# A fitted model's guesses for known or invented materials (not first-principles results)

Calculations on Ta vacancy in NaTa3O8 (C2/c) (in the growth that favours it most) with ML-r²SCAN with HSE06 band edges (remark: further charges may be stable) yield a ΔEf(q = 0) with the Fermi energy at the VBM of 7.14 eV.

With ML-r²SCAN+rVV10 with HSE06 band edges, we obtain for Mg on Zn's site in MgHgZn2Se4 (I-42m) (in the growth that favours it most) (remark: further charges may be stable) a ΔEf(q = 0) with the Fermi energy at the VBM of -0.01 eV.

With ML-r²SCAN with HSE06 band edges, we obtain for a N atom occupying a Te lattice site (NTe) in Co2Ge3Te3 (R-3) (defect formation energy minimized over growth conditions) (remark: further charges may be stable) a ΔEf(q = 0) with the Fermi energy at the VBM of 4.05 eV.

With ML-r²SCAN with HSE06 band edges, we obtain for O on P's site in Ca3Al2P4 (C2/c) (in the growth that favours it most) (remark: further charges may be stable) a ΔEf(q = 0) with the Fermi energy at the VBM of 1.90 eV.

Calculations on Al on Sn's site in Ag2CdSnS4 (I-42m) (in the growth that favours it most) with ML-r²SCAN+rVV10 with HSE06 band edges (remark: further charges may be stable) yield a ΔEf(q = 0) with the Fermi energy at the VBM of 1.03 eV.

With ML-r²SCAN with HSE06 band edges, we obtain for an Al atom occupying a Sc lattice site (AlSc) in Sr2ScInS5 (Cmc2_1) (defect formation energy minimized over growth conditions) (remark: further charges may be stable) a ΔEf(q = 0) with the Fermi energy at the VBM of 0.55 eV.

Calculations on Mg on Ga's site in Ga3AlP4 (P-43m) (in the growth that favours it most) with ML-r²SCAN with HSE06 band edges (remark: further charges may be stable) yield a ΔEf(q = 0) with the Fermi energy at the VBM of 1.57 eV.

With ML-r²SCAN+rVV10 with HSE06 band edges, we obtain for a N atom occupying a Se lattice site (NSe) in W3Te2Se4 (P-6m2) (defect formation energy minimized over growth conditions) (remark: further charges may be stable) a ΔEf(q = 0) with the Fermi energy at the VBM of 1.42 eV.

Calculations on interstitial H in Mg2V2O7 (P21/c) (in the growth that favours it most) with ML-r²SCAN with HSE06 band edges (remark: further charges may be stable) yield a ΔEf(q = 0) with the Fermi energy at the VBM of 0.68 eV.

With ML-r²SCAN+rVV10 with HSE06 band edges, we obtain for Mg on Ba's site in BaSc2Te4 (Pnma) (in the growth that favours it most) (remark: further charges may be stable) a ΔEf(q = 0) with the Fermi energy at the VBM of 0.75 eV.

With ML-r²SCAN+rVV10 with HSE06 band edges, we obtain for a Sr-on-Sc antisite defect (SrSc) in SrSc2Te4 (Pnma) (defect formation energy minimized over growth conditions) (remark: further charges may be stable) a ΔEf(q = 0) with the Fermi energy at the VBM of 1.09 eV.

With ML-r²SCAN with HSE06 band edges, we obtain for Al on Zr's site in ZrS2 (Fm-3m) (in the growth that favours it most) (remark: further charges may be stable) a ΔEf(q = 0) with the Fermi energy at the VBM of 1.70 eV.

With ML-r²SCAN with HSE06 band edges, we obtain for N on B's site in BP (F-43m) (in the growth that favours it most) (remark: further charges may be stable) a ΔEf(q = 0) with the Fermi energy at the VBM of 4.52 eV.

Calculations on interstitial N in Bi(N3)3 (P-1) (in the growth that favours it most) with ML-r²SCAN with HSE06 band edges (remark: further charges may be stable) yield a ΔEf(q = 0) with the Fermi energy at the VBM of 2.65 eV.

Calculations on P on N's site in SrBe2N2 (I4/mcm) (in the growth that favours it most) with ML-r²SCAN with HSE06 band edges (remark: further charges may be stable) yield a ΔEf(q = 0) with the Fermi energy at the VBM of 2.73 eV.

Calculations on a Ta atom occupying a Mg lattice site (TaMg) in MgZnSe2 (Pna2_1) (defect formation energy minimized over growth conditions) with ML-r²SCAN+rVV10 with HSE06 band edges (remark: further charges may be stable) yield a ΔEf(q = 0) with the Fermi energy at the VBM of 2.46 eV.

With ML-r²SCAN+rVV10 with HSE06 band edges, we obtain for Zn on In's site in Zn3In2Te6 (R3) (in the growth that favours it most) (remark: further charges may be stable) a ΔEf(q = 0) with the Fermi energy at the VBM of 0.87 eV.

With ML-r²SCAN with HSE06 band edges, we obtain for an As-on-F antisite defect (AsF) in BaZnAsF (P4/nmm) (defect formation energy minimized over growth conditions) (remark: further charges may be stable) a ΔEf(q = 0) with the Fermi energy at the VBM of 3.45 eV.

Calculations on interstitial Ge in Ga4GeO8 (C2/m) (in the growth that favours it most) with ML-r²SCAN with HSE06 band edges (remark: further charges may be stable) yield a ΔEf(q = 0) with the Fermi energy at the VBM of 4.27 eV.

With ML-r²SCAN with HSE06 band edges, we obtain for Sn on Ta's site in AgTaS3 (Cmcm) (in the growth that favours it most) (remark: further charges may be stable) a ΔEf(q = 0) with the Fermi energy at the VBM of 1.42 eV.

With ML-r²SCAN+rVV10 with HSE06 band edges, we obtain for a Sb atom occupying a Te lattice site (SbTe) in KDyTe2 (R-3m) (defect formation energy minimized over growth conditions) (remark: further charges may be stable) a ΔEf(q = 0) with the Fermi energy at the VBM of 1.12 eV.

With ML-r²SCAN+rVV10 with HSE06 band edges, we obtain for interstitial Cd in Cd3BeTe4 (P-43m) (in the growth that favours it most) (remark: further charges may be stable) a ΔEf(q = 0) with the Fermi energy at the VBM of 2.23 eV.

With ML-r²SCAN with HSE06 band edges, we obtain for an interstitial Cu atom (Cu_i) in Ge(SO3)2 (P2_1/c) (defect formation energy minimized over growth conditions) (remark: further charges may be stable) a ΔEf(q = 0) with the Fermi energy at the VBM of 2.86 eV.

With ML-r²SCAN with HSE06 band edges, we obtain for a Si atom occupying an O lattice site (SiO) in PrGaO3 (R-3c) (defect formation energy minimized over growth conditions) (remark: further charges may be stable) a ΔEf(q = 0) with the Fermi energy at the VBM of 6.75 eV.